Estimates, from a fitted model

# ML-estimated low-frequency dielectric constant; ML-estimated thermal conductivity [W/(m K)]; ML-estimated highest phonon frequency ω_max [cm⁻¹]; ML-estimated Young's modulus [gigapascals]
CoTa1.09Nb0.91O6 = 28 2.27 888 205
Rb4Ca2PBrO6 = 8 0.88 971 52
Sr2TbSbO6 = 16 2.60 735 183
RbDySe2 (No. 166) = 11 2.19 177 60
Ba0.71Sr0.29ZrO3 (No. 221) = 51 3.79 696 232
Na3HCl4 = 5.8 2.42 793 28.3
Mg0.85Zn0.15V2S6 = 14 2.92 461 59
ZnZrTi3O9 = 29 2.11 818 203
KSr2Nb3O10 = 52 1.89 874 148
CuCaFe4O8 = 16 4.29 704 150
Bi0.4Y0.6VO4 = 22 2.40 895 115
SrBa2As2O8 = 15 2.02 867 95
Sr3AsN = 30 1.92 324 94
Cu2MoO5 (No. 12) = 9 1.90 959 69
CoH3 = 18 18.9 1665 172
CsSTiN (No. 57) = 16 2.49 784 59